Values estimated by a neural network

VTl4Mn (R-3m, #166) | ML-r2SCAN meta-GGA | imaginary part of the dielectric function at 633 nm 23.9
RuHf6Sb2 (P-62m, #189) | ML-r2SCAN meta-GGA | imaginary part of the dielectric function at 633 nm 21.6
Rh4AuTi2Si3 (P-4m2, #115) | ML-r2SCAN meta-GGA | imaginary part of the dielectric function at 633 nm 22.9
Ba3Sr3P6Pt4 (Cmcm, #63) | ML-r2SCAN meta-GGA | imaginary part of the dielectric function at 633 nm 9.3
RhMnTi2 (Fm-3m, #225) | ML-r2SCAN meta-GGA | imaginary part of the dielectric function at 633 nm 40.2
GaAuAg2Y4 (R-3m, #166) | ML-r2SCAN meta-GGA | imaginary part of the dielectric function at 633 nm 11.7
Zr2Pt9In (P4/mmm) | ML-r2SCAN meta-GGA | imaginary part of the dielectric function at 633 nm 37.7
Ga2Sr4La (P42/mnm, #136) | ML-r2SCAN meta-GGA | imaginary part of the dielectric function at 633 nm 13.8
Mg9Ni2La (I41/amd, #141) | ML-r2SCAN meta-GGA | imaginary part of the dielectric function at 633 nm 20.5
GaIn2AlGe2 (Ibam, #72) | ML-r2SCAN meta-GGA | imaginary part of the dielectric function at 633 nm 39.7
Hf4Ni4Mo21C3 (Cm) | ML-r2SCAN meta-GGA | imaginary part of the dielectric function at 633 nm 32.2
Hf2Rh3Sn (P-3m1) | ML-r2SCAN meta-GGA | imaginary part of the dielectric function at 633 nm 11.8
Sc3Ir2In3 (P-62m) | ML-r2SCAN meta-GGA | imaginary part of the dielectric function at 633 nm 17.2
Ga2Al4La (I4/mmm, #139) | ML-r2SCAN meta-GGA | imaginary part of the dielectric function at 633 nm 32.0
InRu2Ca2 (Immm, #71) | ML-r2SCAN meta-GGA | imaginary part of the dielectric function at 633 nm 19.2
In4PtLa (Cmcm, #63) | ML-r2SCAN meta-GGA | imaginary part of the dielectric function at 633 nm 24.6
Al3Au2IrZrTi2 (Amm2, #38) | ML-r2SCAN meta-GGA | imaginary part of the dielectric function at 633 nm 20.9
Zn4Ta2Ba2Ge7H (P3m1, #156) | ML-r2SCAN meta-GGA | imaginary part of the dielectric function at 633 nm 20.7
NiMgSr2Ge6 (P-3m1, #164) | ML-r2SCAN meta-GGA | imaginary part of the dielectric function at 633 nm 19.6
Mg2Si3Pd22Au15 (P63/mmc, #194) | ML-r2SCAN meta-GGA | imaginary part of the dielectric function at 633 nm 17.4
CuSc2Eu2O (R3m, #160) | ML-r2SCAN meta-GGA | imaginary part of the dielectric function at 633 nm 12.4
HgNi2Se3 (P-3m1) | ML-r2SCAN meta-GGA | imaginary part of the dielectric function at 633 nm 21.9
Cu2ThTa4Te (Pbcm, #57) | ML-r2SCAN meta-GGA | imaginary part of the dielectric function at 633 nm 22.4
PtCa8 (Fm-3m, #225) | ML-r2SCAN meta-GGA | imaginary part of the dielectric function at 633 nm 5.0